Estimates from a network trained on simulations for known or invented materials:

We ran ML-r2SCAN on triclinic Co2Sn13(01-2) surface (P-1, No. 2) and found that its electron work function is 4.23 eV.